Task: estimate the ML-r2SCAN with HSE06 band edges result for a vanadium monovacancy in AlVO$_4$ (aluminium vanadate) in Cmcm (in the growth that favours it most) (remark: further charges may be stable).
Answer: formation energy for E$_F$ in the middle of the band gap 6.4 eV

Task: estimate the ML-r2SCAN+D3 result for amorphous gallium-silicon-tellurium-selenium (4 at.% Ga, 21 at.% Si, 31 at.% Te and 44 at.% Se) (remark: a learned potential made the glass).
Answer: formation energy E$_f$ -0.2 eV atom⁻¹

Q: What does ML-DFT (r2SCAN) give for NbV$_3$S$_6$ in P6$_3$22?
A: The compression modulus is 87 GPa.

Task: estimate the ML-DFT (r2SCAN) result for a-Hf$_{32.67}$Ti$_{0.67}$O$_{66.67}$ (remark: a learned potential made the glass).
Answer: static relative permittivity ε$_r$ 19

Q: What does ML-r2SCAN+rVV10 with HSE06 band edges give for Rh (001) deposited on β-gallia-structured Al$_2$O$_3$ (100)?
A: The electron barrier height is 2.9 eV.

Task: estimate the ML-hybrid DFT (HSE06) result for a Se atom occupying an As lattice site in Ag$_2$VO$_6$As in P$\bar{1}$ (remark: further charges may be stable).
Answer: (0/+) defect level above the top of the valence band 1.7 eV

Task: estimate the ML-r2SCAN+rVV10 result for rhombohedral Ca$_2$AsI (0001) covered by hexagonal Mo$_2$GaC (0001) (remark: this method failed a lab check).
Answer: work of separation 0.9 J/m2

Task: estimate the ML model of a dielectric-dependent hybrid + spin-orbit coupling result for the junction between β-Ga$_{1.5}$In$_{0.5}$O$_3$ and β-Ga$_{1.75}$In$_{0.25}$O$_3$, pseudomorphic on β-In$_{0.25}$Ga$_{1.75}$O$_3$(010) (remark: this method failed a lab check).
Answer: VBO (β-In$_{0.5}$Ga$_{1.5}$O$_3$ relative to β-In$_{0.25}$Ga$_{1.75}$O$_3$) 0.1 eV